Surrogate-model predictions for known or invented materials.

Calculations on Sc2NiBi (P21/m) with ML-r²SCAN yield an energy of the lowest plasmon mode of 14.4 eV.

With ML-r²SCAN, we obtain for Ga2ZnAuBa (I-4m2) an energy of the lowest plasmon mode of 11.1 eV.

With ML-r²SCAN, we obtain for Ta5Co4Si (C2/m) an energy of the lowest plasmon mode of 21.1 eV.

With ML-r²SCAN, we obtain for Ga3Ir2Si3 (Cmcm) an energy of the lowest plasmon mode of 19.7 eV.

Calculations on Cu5Hf6Ca (Cmmm) with ML-r²SCAN yield an energy of the lowest plasmon mode of 14.4 eV.

With ML-r²SCAN, we obtain for ZnMgSi (Cm) an energy of the lowest plasmon mode of 14.6 eV.

With ML-r²SCAN, we obtain for Ru2CaB2 (I4/mmm) an energy of the lowest plasmon mode of 14.6 eV.

With ML-r²SCAN, we obtain for La5Sn3 (P63/mcm) an energy of the lowest plasmon mode of 11.7 eV.